# Properties predicted by machine learning for real and hypothetical materials (not simulated directly)

[ML-r²SCAN and PBEsol+U] stannite Ag2CoSnS4: reflectance below the gap = 0.249
[ML-HSE] BaRuO5 [R-3c]: reflectance below the gap = 0.114
[ML-HSE] BaAgZnF6 [C2, #5]: reflectance below the gap = 0.0437
[ML-r²SCAN] BaCu2SiGeS5 [I222, #23]: reflectance below the gap = 0.185
[ML-r²SCAN] ZrTiSn6O16 [I-42m, #121]: reflectance below the gap = 0.129
[ML-r²SCAN and r²SCAN+rVV10] RbBaPaSe4 [I4mm, #107]: reflectance below the gap = 0.170
[ML-HSE] AlGaP2Se2S6 [P1, #1]: reflectance below the gap = 0.144
[ML-r²SCAN] Ag2Hg2Te3O12 [P21/c, #14]: reflectance below the gap = 0.142
[ML-r²SCAN] AgB12Ge2 [Imma, #74]: reflectance below the gap = 0.249
[ML-HSE] CaZn(SO4)2 [R-3, #148]: reflectance below the gap = 0.0625
[ML-r²SCAN] Sc3Ge2O7 [I4/mmm, #139]: reflectance below the gap = 0.186
[ML-r²SCAN] NaLaMgTeO6 [P21, #4]: reflectance below the gap = 0.096
[ML-r²SCAN] IrPt2BrN4O18 [C2/c]: reflectance below the gap = 0.126
[ML-r²SCAN+U and HSE06] Co3Fe3NbSi2O14 [P321, #150]: reflectance below the gap = 0.112
[ML-r²SCAN] TeS2O8 [P-1]: reflectance below the gap = 0.083
[ML-r²SCAN] InSeF7 [P21, #4]: reflectance below the gap = 0.0488